Estimates from a network trained on simulations for possibly hypothetical materials:

TiCrB2(120) slab in Amm2 | ML-GGA-PBEsol | WF: 4.4 eV
TiAg(0001) slab in P-3m1 | ML-r²SCAN | energy of adsorption of NH2 (r²SCAN meta-GGA): 0.3 eV
Sr8MgZnIn in Pm | ML-r²SCAN | Drude plasma frequency: 1.6 eV
Cu2(OH)3Cl in P21/m | ML-r2SCAN+U+rVV10 and HSE06 | ε∞: 3.2
Ir6BeAs4Si(001) slab in P4mm | ML-r²SCAN | specific surface energy: 0.8 J/m2
crystalline Ta3GaN4/a-Al2O3 | ML-r²SCAN (remark: a learned potential made the glass) | unrelaxed Wad: 1.3 J/m2
Mo5P3 in I4/mcm, molybdenum–phosphorus anti-site defect pair, charge: 0 | ML-r²SCAN | defect formation energy E_form of a closely spaced antisite pair: 3.1 eV
AuAg2 in P6/mmm, neutral Ag vacancy, Ag-rich | ML-r²SCAN | formation enthalpy: 0.7 eV
NbSiTe in P4/nmm, niobium–tellurium anti-site defect pair, charge: 0 | ML-r2SCAN+rVV10 | defect formation energy E_form of a closely spaced antisite pair: 4.7 eV
SrYBO4 in P21/m | ML-r²SCAN | effective mass of electrons: 1.0 mₑ
Mg3Be16Si2O23 in R-3 | ML-r²SCAN | formation energy: -2.9 eV per atom
Li5Ba6Cu5CdGe4Si2S24 in P1, P-for-S substitution | an ML model of the study of a defect (r2SCAN, against HSE06's band edges) (remark: further charges may be stable) | E_form (mid-gap Fermi level, growth conditions favoring the defect): 1.1 eV
Cu5InSi2Se8 in P1, In-on-Cu antisite defect | an ML model of the study of a defect (r2SCAN, against HSE06's band edges) (remark: further charges may be stable) | E_form (mid-gap Fermi level, growth conditions favoring the defect): 1.6 eV
Rb3Bi2I6Cl3 in P-3m1 | ML-r2SCAN+rVV10 | effective mass of electrons: 0.4 mₑ
Ca3YRh8 in R3m | ML-r²SCAN | estimated band gap Eg: 0.0 eV
Ga7Ni14Ir3 in Fm-3m, neutral Ni vacancy, Ni-rich | ML-r²SCAN | formation enthalpy: 0.4 eV
Ra2Bi2O2Te3 in C2/m | ML-r2SCAN+rVV10 (remark: without LO-TO splitting) | highest phonon wavenumber at q = 0 (without LO–TO splitting): 531 1/cm
barium molybdate in P21/c | ML-r2SCAN+U | formation energy: -2.7 eV per atom
SiZr2N4 in Fd-3m | ML-r2SCANh | estimated band gap Eg: 0.6 eV
Sc2AgAu2 in P4/mbm | ML-r²SCAN | Drude plasma frequency: 4.1 eV
Pd21PtGe8Te6(010) slab in Cm | ML-r²SCAN | specific surface energy: 0.8 J/m2
bilayer NiC4H2O4(H2O)2 | ML-r2SCAN+rVV10 (remark: this method failed a lab check) | separation work: 0.57 J/m2
W3La(111) slab in Pm-3m | ML-BEEF-vdW, on RPBE's structures | O adsorption energy (BEEF-vdW): -2.3 eV
CoFe2O4 in Fd-3m, (110) surface, from the bulk band edges | ML-r2SCAN+U | E_vac − E_VBM: 5.8 eV